Values estimated by a neural network for possibly hypothetical materials (not first-principles results).

[ML-DFT-HSE06] Rb2Sn2Te3 (Pnma): predicted bandgap energy = 1.57 eV
[ML-DFT-HSE06] Ga2AgSe2S2 (P1): predicted bandgap energy = 0.00 eV
[ML-DFT-HSE06] AuCrGa (I4mm): predicted bandgap energy = 0.00 eV
[ML-GW (G₀W₀@r²SCAN)] RbCuCr4P2S20 (P1): predicted bandgap energy = 1.81 eV